README: all listed values are machine-learned estimates of what the stated method would give and should not be cited as calculations or measurements. Some random noise has been added.

Here the binding energy (drop in energy from two distant neutral defects to one neutral pair) for Pd substituting for Hf paired with Ge on the Si sublattice at nearest-neighbour distance in hafnon, HfSiO4 is given by surrogate HSE06 as 0.7 eV.
The surrogate r2SCAN value of the best-site segregation energy for an extra Al atom between lattice sites at an interface site in the Au2Ga/Si(110) stack (remark: an idealized interface) is -3.0 eV.
Using surrogate r2SCAN+rVV10, we find that the interfacial work of separation for Na(110) deposited over 5.8 atoms/nm² of Cl on TiO2-ended SrTiO3(001) (cubic perovskite structure) (remark: this method failed a lab check: a work of adhesion's change between two substrates) is 1.7 J/m².
The surrogate HSE06 result for the neutral-pair binding energy of one Na atom in place of a host Si atom directly beside Al on the Si sublattice in SiGe (F-43m) is 0.7 eV.
Surrogate r2SCAN work of separation (relaxed, with the impurity staying on whichever surface gives the lower energy) for TiN(001) on ReB2(11-20) (rhenium diboride structure) with 6.2 atoms of F per square nanometre between them (remark: not checked against measurements): 0.5 J/m2.
Applied to interstitial Mn directly beside the O_i defect in bulk 2H-WS2 (remark: all defects neutral), surrogate HSE06 gives the binding energy as 2.02 eV.
Density functional theory with surrogate r2SCAN+rVV10 puts the relaxed work of separation for the RuAl(110)/Y-ended YB2(11-21) (aluminium diboride structure) junction incorporating H at 0.79 monolayer coverage (remark: this method has passed no lab check, and failed one on pairs that react) at 2.3 J/m2.
The value we adopt for the surrogate r2SCAN relaxed separation work of the W(110)/TaN(10-10) (tungsten carbide structure) interface with H at 1/2 monolayer coverage (remark: not checked against measurements) is about 1.3 J/m2.
